{"formula": "Fe2ThSmGe2", "sg": "P-1", "xc": "ML-DFT-r2SCAN", "longitudinal sound speed [km/s]": 4.10}
{"formula": "SrCuAu11", "sg": "C2/m", "xc": "ML-DFT-r2SCAN", "longitudinal sound speed [km/s]": 3.03}